sodium hexafluoroarsenate(V) (R$\bar{3}$, rhombohedral)
functional: ML-r²SCAN
static relative permittivity: 4.03

AuTeO$_5$N (C2/c, monoclinic)
functional: ML-r²SCAN
static relative permittivity: 13.0

BiBa$_2$O$_6$P (Cmcm, orthorhombic)
functional: ML-r²SCAN
static relative permittivity: 17.0

CdMgCa$_3$O$_5$ (Cm, monoclinic)
functional: ML-r²SCAN
static relative permittivity: 16.3

C$_{14}$H$_8$CuN$_4$S$_2$ (C2/c, monoclinic)
functional: ML-r2SCAN and r2SCAN+rVV10
static relative permittivity: 4.42

MoFr$_2$O$_4$ (P$\bar{3}$m1, trigonal)
functional: ML-r²SCAN
static relative permittivity: 7.3

Sr8MnSi2MoO16 (Cmmm)
functional: ML-r2SCAN+U and HSE06
static relative permittivity: 20.2

PbMgS$_2$O$_8$ (C2/m, monoclinic)
functional: ML-r2SCANh
static relative permittivity: 14.8

Ga$_{10}$InAlSb$_6$As$_6$ (Imm2, orthorhombic)
functional: ML-r2SCAN and r2SCAN+rVV10
static relative permittivity: 15.1

H2O3 (R-3c)
functional: ML-r2SCAN and PBEsol+U
static relative permittivity: 5.87

Zr$_2$Ba$_2$Te$_2$P$_8$O$_{29}$ (P4mm, tetragonal)
functional: ML-r2SCAN+U and HSE06
static relative permittivity: 11.0

Al$_2$Ba$_2$Se$_5$ (I$\bar{4}$2m, tetragonal)
functional: ML-HSEsol
static relative permittivity: 10.8

Mo$_3$Zn$_2$Rb$_2$O$_{12}$ (P1, triclinic)
functional: ML-HSE06
static relative permittivity: 6.9

Zr$_5$SrO$_{11}$ (Cmcm, orthorhombic)
functional: ML-r²SCAN
static relative permittivity: 18.9

Ni$_3$Cd$_2$V$_2$NbO$_{14}$ (C2/m, monoclinic)
functional: ML-r2SCAN+U+rVV10
static relative permittivity: 16.2

GeHCl (P4/nmm, tetragonal)
functional: ML-r2SCAN and HSE06
static relative permittivity: 27.8

ZnNi2TeO6 (Pnnm)
functional: ML-r2SCAN+U and HSE06
static relative permittivity: 11.5

Gd2Si2O7 (C2/m)
functional: ML-r²SCAN
static relative permittivity: 9.7

InNi$_2$YO$_7$ (Imma, orthorhombic)
functional: ML-r2SCAN+U, with HSE06's ε∞
static relative permittivity: 19.0

CuSn2PdO6 (P1)
functional: ML-r2SCAN+U and HSE06
static relative permittivity: 12.1

V$_2$GaK$_3$O$_8$ (C2, monoclinic)
functional: ML-r2SCANh
static relative permittivity: 8.4

SrSi$_4$O$_9$ (Cc, monoclinic)
functional: ML-r²SCAN
static relative permittivity: 7.6

Gd$_3$Tm$_5$O$_{12}$ (P1, triclinic)
functional: ML-r2SCAN and HSE06
static relative permittivity: 13.2

ordered CdTe$_{0.25}$Se$_{0.75}$ (R3m, rhombohedral)
functional: ML-r2SCAN and r2SCAN+rVV10
static relative permittivity: 10.2